# Machine-learning estimates for known or invented materials (not simulated directly)

ML-r2SCAN predicts that tetragonal Ga-Ti-Zn compound GaTiZn₂ in P4/mmm, No. 123 has a predicted bandgap energy of 0.00 eV.
ML-HSE06 with spin–orbit coupling predicts that the AlP/Al₀.₀₆₂₅Ga₀.₉₃₇₅P interface on GaAs(001) (remark: this method failed a lab check) has a conduction band offset ΔE_c (positive if lower in AlP) of 0.33 eV.